tetragonal CaO2(001) contacted by monoclinic NbAs2(20-1); ML-r²SCAN+rVV10 with HSE06 band edges (remark: this method failed a lab check); electron barrier height: 3.6 eV
ordered CuAlTe1.5S0.5 in C2, Va_S defect; ML-hybrid DFT (HSE06) (remark: further charges may be stable); acceptor level (−1/0) above E_v: 1.4 eV